Surrogate-model predictions

Crystal	Method	Remark	W_sep [J/m²]
hexagonal Cd(101̄0) on top of cubic CoSi₂(111)	estimated r²SCAN+rVV10	-	1.6
Pm-3m ThTe(110) on Cmm2 V2MoO8(010)	estimated r²SCAN+rVV10	this method failed a lab check: work of separation	4.3
C15 ZrW₂(110) on top of orthorhombic Ir₂Si(100)	estimated r²SCAN+rVV10	-	6.2
cubic Rb₂Se(110) on top of cubic BeS(110)	estimated r²SCAN+rVV10	-	0.4